{"formula": "NiAs-type IrSb", "case": "Ir–Sb antisite pair, charge: 0", "xc": "ML-DFT-r2SCAN", "close anti-site pair energy [eV]": 3.64}
{"formula": "Na6O5AsCl", "sg": "F-43m, No. 216", "case": "As–Na antisite pair, charge: 0", "xc": "ML-DFT-r2SCAN", "close anti-site pair energy [eV]": 3.21}
{"formula": "ZnYTe", "sg": "P63/mmc, No. 194", "case": "Te–Zn antisite pair, charge: 0", "xc": "ML-DFT-r2SCAN", "close anti-site pair energy [eV]": 2.67}
{"formula": "In3Se2S", "sg": "P-3m1, No. 164", "case": "In–Se antisite pair, charge: 0", "xc": "ML-r2SCAN+rVV10", "close anti-site pair energy [eV]": 1.88}